Estimates, from a fitted model

For each compound: ML-estimated band gap energy [eV]; ML-estimated rigidity modulus [GPa]; ML-estimated bulk modulus B [GPa]
K2GeBr6 | 2.48, 6.6, 14.4
NaZn₂GaO₄ | 3.63, 37, 102
VGaO₄ | 3.03, 54, 111
Cs₃Sb₀.₇Ce₁.₃Cl₉ | 3.07, 8, 17.6
GaP7O19 | 7.04, 29, 41.5
Sr0.4Ba0.6O | 4.57, 43, 80
Ba₂SmAlTe₅ | 1.42, 17, 32.4
K₁₀Sn₃As₁₀S₃₆ | 2.11, 10, 17.4
KGaS2 | 3.65, 14, 31.5
TlGaO₂ | 3.16, 28, 67
K2VAgO4 | 2.84, 13, 39.3
RbSm₀.₉₅Gd₀.₀₅Se₂ | 2.88, 23, 37.5
Sb2Se2.69S0.31 | 1.17, 14, 29.6
Zn₂AlNO₂ | 3.58, 66, 149
Fe1.091Al1.508Ga0.4O4 | 2.88, 90, 205
Na4Sn2Bi2Pb2Se11 | 1.04, 15, 31.5
CsCe₂CoTe₆ | 0.42, 15, 27.9
Y₂SO₆ | 6.92, 51, 127
Mn₀.₈₅Cd₀.₁₅S | 2.60, 23, 62
KMgPO₄ | 7.43, 30, 52
K3PSSe3 | 2.72, 7.1, 16.9
Al0.8Y0.2N | 4.48, 90, 168
Cu0.93Fe0.07O | 1.49, 37, 139
Co6Ge6O24H12 | 3.59, 37, 76